Approximate values: calculated results with some random noise added.

The (+1/0) thermodynamic transition level above the valence band edge for O-site N neighboring Sc-site Si in cubic Sc₂O₃ (No. 206), according to approximate HSE06 hybrid DFT, is about 2.19 eV.
For reference, the approximate PBE0 (+1/0) thermodynamic transition level above the valence band edge for the Si vacancy neighboring interstitial H in HfSiO₄ (No. 141) (remark: the host may rearrange around v_Si–H_i(+1); the host may rearrange around v_Si–H_i(0)) is about 2.04 eV.
In the case of a substitutional Pt dopant neighboring interstitial C in diamond cubic Si (No. 227) (remark: Pt_Si–C_i(0) can rearrange into a lower defect; the host may rearrange around Pt_Si–C_i(0); Pt_Si–C_i can rearrange into a lower defect), the (0/-1) thermodynamic transition level above the valence band edge from approximate HSE06 hybrid DFT is 0.84 eV.
System: O-site N neighboring Hf-site Ti in ZrHfO₄ (No. 7, chemically ordered alloy); functional: approximate HSE06 hybrid DFT; (-2/-3) thermodynamic transition level above the valence band edge: 5.92 eV.
Approximate r2SCAN meta-GGA | the O vacancy neighboring the O vacancy in monoclinic HfO₂ | (+2/+1) thermodynamic transition level above the valence band edge | 2.78 eV
The approximate r2SCAN meta-GGA number for the (+1/0) thermodynamic transition level above the valence band edge of In on Si's site next to interstitial Cr in diamond cubic Si (Fd-3m) is 0.3 eV.
For O-site F neighboring the O vacancy in zircon-type HfSiO₄, the (+1/-1) thermodynamic transition level above the valence band edge expected from approximate HSE06 hybrid DFT is 5.81 eV.
Note on Hf-site La neighboring interstitial Cu in m-HfO₂: (0/-2) thermodynamic transition level above the valence band edge with approximate PBE0 is 5.40 eV.
Within approximate r2SCAN meta-GGA, the (+2/+1) thermodynamic transition level above the valence band edge for La on Al's site next to Zr on Al's site in alpha-Al2O3 (R-3c) comes to about 0.0 eV.
The short answer is that the approximate PBE0 (+1/0) thermodynamic transition level above the valence band edge for Ca on Al's site next to F on O's site in alpha-Al2O3 (R-3c) is 1.37 eV.
Approximate r2SCAN meta-GGA predicts the (+2/+1) thermodynamic transition level above the valence band edge for a substitutional O dopant in diamond (C) to be about 0.1 eV.
Method: approximate HSE06 hybrid DFT; property: (+2/+1) thermodynamic transition level above the valence band edge; structure: the N vacancy in wurtzite AlN (No. 186); value: 0.53 eV.
Our approximate PBE0 estimate of the (-3/-5) thermodynamic transition level above the valence band edge for P on Si's site next to Ti on Hf's site in HfSiO4 (I41/amd) (remark: P_Si–Ti_Hf(-5) may not be converged) is about 7.35 eV.
The approximate r2SCAN meta-GGA result for the (0/-1) thermodynamic transition level above the valence band edge of Y on Al's site next to Y on Al's site in alpha-Al2O3 (R-3c) is 7.2 eV.
The approximate HSE06 hybrid DFT value of the (+1/-3) thermodynamic transition level above the valence band edge for O-site F neighboring the Ti vacancy in tetragonal TiSrO₃ (No. 140) (remark: sensitive to the host's soft mode; the perfect host can distort, which the reference lacks; the host may rearrange around F_O–v_Ti(+1); F_O–v_Ti can rearrange into a lower defect) is about 1.2 eV.
